Formula; Space group; System; Theory; Remark; Result
Zr6FeAs2; P-62m; -; ML-r²SCAN; without LO-TO splitting; ω_max(Γ) 240 cm^-1
SnMn2S6; P-31m; -; ML-r2SCAN+U+rVV10; -; predicted Eg 0.65 eV
SnSiO4; Pnna; Sn and Si on each other's sites, charge: 0; ML-r²SCAN; -; swap energy ΔE_swap for two nearby atoms 2.81 eV
ZnGeAs2(110) with a Ta(110) overlayer; -; -; ML-r2SCAN+rVV10 with HSE06 band edges; this method failed a lab check; Schottky barrier height for electrons 0.41 eV
tetragonal Ba8Au5Ge; I-4; -; ML-r²SCAN; -; bulk modulus K 25.7 GPa
tetragonal zirconium monosilicide (112) surface; I41/amd; -; ML-r2SCAN+rVV10; -; workfunction 4.18 eV
tetragonal Co3NiRh4 (101) surface; I4/mmm; -; ML-r²SCAN; -; surface formation energy 2.38 J/m^2
CuPd(110) on LaGaO3(010) (orthorhombic perovskite structure); -; -; ML-r2SCAN+rVV10 with HSE06 band edges; -; Schottky barrier height for electrons 3.22 eV
Ni12Ir5B17; P3m1; -; ML-r²SCAN; -; predicted Eg 0.00 eV
monoclinic Lu8Al9Cu4Pd3 (10-3) surface; P21/m; -; ML-r²SCAN; -; surface formation energy 1.51 J/m^2
film of V3Sn(100) on LiF(100); -; -; ML-r2SCAN+rVV10; this method failed a lab check; work of interfacial separation 0.51 J/m^2
tetragonal Ag3Ga2InSe6; I-4; paired In-on-Ga and Ga-on-In antisites, charge: 0; ML-r²SCAN; -; swap energy ΔE_swap for two nearby atoms 0.06 eV
PbZrO3/PbSnO3 on SrZrO3(001); -; -; an ML model of a dielectric-dependent hybrid + SOC; this method failed a lab check; CBO (PbSnO3 − PbZrO3) -0.75 eV
crystalline Hf3WC4 on amorphous HfO2; -; -; ML-r²SCAN; a learned potential made the glass; work of adhesion Wad for rigid separation 2.05 J/m^2
rhombohedral ordered Na0.5Rb0.5CaCl3; R3; -; ML-r2SCAN+rVV10; -; effective mass of electrons 0.45 mₑ
amorphous Ta36As13Te51; -; -; ML-r2SCAN+rVV10; a learned potential made the glass; Young's modulus (Y) 41.4 GPa
monoclinic Bi3InS6; P21/m; -; ML-HSE06+D3; -; predicted Eg 1.66 eV
amorphous As25Ti75; -; -; ML-r2SCAN with HSE06's shift; "a learned potential made the glass; this method failed a lab check"; predicted Tauc optical gap 2.97 eV
tetragonal germanium diselenide; I-42d; Be dopant on a Ge site (BeGe); ML-r2SCAN with HSE06 band edges; further charges may be stable; donor level (0/+) above Ev 0.33 eV
orthorhombic lanthanum oxycarbonate (110) surface; Cmcm; -; ML-r²SCAN; -; surface formation energy 0.67 J/m^2
SnO2(100)/SrSnO3(010) junction; -; -; ML-r2SCAN+rVV10 with HSE06 band edges; -; VBO (SnO2 − SrSnO3) -0.21 eV
amorphous As13Ga12Se75; -; -; ML-r2SCAN+rVV10; a learned potential made the glass; formation energy E_f -0.14 eV/atom
PrO0.33N0.78 on a GaN substrate; -; -; ML-r2SCAN with hybrid band edges; "a learned potential made the glass; this method failed a lab check; 4f levels left out"; electron injection barrier -0.01 eV
HfCrB4; Cmmm; (131) surface; ML-RPBE; -; RPBE adsorption energy of H -0.84 eV
Cu2MnSnTe4; I-42m; at 300 K; ML-r²SCAN; -; monoisotopic lattice thermal conductivity 6.2 W/m-K
amorphous 70.9Y2O3-29.1SrO (mol%); -; -; ML-r2SCAN+rVV10; a learned potential made the glass; formation energy E_f -3.66 eV/atom
TiO1.22N0.52 on a single-layer MoS2 substrate; -; -; ML-r2SCAN with hybrid band edges; "a learned potential made the glass; this method failed a lab check"; electron injection barrier 0.32 eV
film of hexagonal La(0001) on Cu3Au(100); -; -; ML-r2SCAN+rVV10; this method failed a lab check; work of interfacial separation 2.94 J/m^2
Sr3CaPa2O9; P-3m1; -; ML-r²SCAN; -; mh 1.61 mₑ
Zr4NiPd; I422; -; ML-r²SCAN; -; bulk modulus K 125 GPa
ZrSi–InP(110) interface; -; -; ML-r²SCAN; -; specific interface energy γi 0.43 J/m^2
cubic Ca4Th3CrIr4Ru4 (110) surface; F-43m; -; ML-r²SCAN; -; workfunction 3.24 eV